Machine-learning estimates, not calculations

formula & theory & work of separation (WoS) [J/m^2] \\
\hline
monoclinic Ni3Sn4(20-1)/orthorhombic NbB(001) interface & estimated r²SCAN+rVV10 & 3.35 \\